{"formula": "Y3Al5O12(110) [Ia-3d]/ZnS(110) [F-43m] stack", "xc": "ML-r2SCAN+rVV10", "remark": "this method failed a lab check", "work of separation [J/m2]": 1.3}
{"formula": "Co2Al9(101) [P2_1/c]/Sr4P2O(001) [I4/mmm] stack, lattice match 3", "xc": "ML-r2SCAN+rVV10", "remark": "this method failed a lab check", "work of separation [J/m2]": 1.3}